GaPO4·2H2O in P21/c; ML-r2SCAN; bulk modulus 63 GPa
LuScP2 in R-3m; ML-r2SCAN; bulk modulus 98 GPa
Ir2AsO5 in P21/c; ML-r2SCAN; bulk modulus 150 GPa
As2Te in C2/m; ML-r²SCAN+rVV10; bulk modulus 35 GPa
Pt4Ni7Co in P-1; ML-r2SCAN; bulk modulus 222 GPa
W6Na2N9 in C2/c; ML-r2SCAN; bulk modulus 210 GPa
EuBa5O6 in C2/m; ML-r²SCAN+rVV10; bulk modulus 80 GPa
TcO(SO4) in C2/c; ML-r²SCAN+U; bulk modulus 83 GPa
Sr6Ba2Sb2Te5 in R-3m; ML-r²SCAN+rVV10; bulk modulus 35 GPa
Be4HgTe5 in Cm; ML-r2SCAN; bulk modulus 54 GPa
La6P2NTe3 in C2/m; ML-r²SCAN+rVV10; bulk modulus 71 GPa
CuZn2CaO4 in P-4; ML-r2SCAN; bulk modulus 124 GPa